Machine-learning estimates, not calculations

Crystal & Method & Remark & Interfacial cleavage energy [J/m^2] \\
\hline
Li2O(111) (antifluorite structure)/Sb(0001) interface & estimated r2SCAN+rVV10 & this method failed a lab check: a work of adhesion's change between two substrates & 0.29 \\